Properties predicted by machine learning for materials that may not exist

ML-r2SCAN run on Yb3K2CsSi3O12 (No. 15) finished: cohesive energy including spin-orbit coupling = 5.81 eV per atom
ML-r2SCAN run on Sb3Nb2W (No. 65) finished: cohesive energy including spin-orbit coupling = 4.73 eV per atom
ML-r2SCAN run on NbMo3B4 (I4/mcm) finished: cohesive energy including spin-orbit coupling = 6.63 eV per atom
ML-r2SCAN run on La2MnZn4Sb3 (lanthanum manganese zinc antimonide) (No. 115) finished: cohesive energy including spin-orbit coupling = 3.03 eV per atom
ML-r2SCAN run on Y4MgSiZn2 (No. 166) finished: cohesive energy including spin-orbit coupling = 3.60 eV per atom
ML-r2SCAN run on intermetallic Rh4Pd3Sn2 (No. 12) finished: cohesive energy including spin-orbit coupling = 4.66 eV per atom
ML-r2SCAN run on WLaS4Br (No. 12) finished: cohesive energy including spin-orbit coupling = 4.88 eV per atom
ML-r2SCAN run on intermetallic ScV2 (No. 15) finished: cohesive energy including spin-orbit coupling = 4.36 eV per atom
ML-r2SCAN run on intermetallic Yb2Sn4Ru2Rh (No. 166) finished: cohesive energy including spin-orbit coupling = 4.30 eV per atom
ML-r2SCAN run on YRuIrSi2 (yttrium ruthenium iridium silicide) (No. 119) finished: cohesive energy including spin-orbit coupling = 6.27 eV per atom
ML-r2SCAN run on Sr14Zn6Ag6Te15 (strontium zinc silver telluride) (No. 156) finished: cohesive energy including spin-orbit coupling = 3.24 eV per atom
ML-r2SCAN run on HfIrCuAu (F-43m) finished: cohesive energy including spin-orbit coupling = 5.48 eV per atom